Surrogate-model predictions

Task: estimate the ML-predicted HSE06 result for the Li–Na complex (Li_Ga–Na_i) in GaN.
Answer: E_bind for (Li_Ga–Na_i)^{-1} from Li_Ga^{-2} + Na_i^{+1} (energy cost of separating the pair) 1.7 eV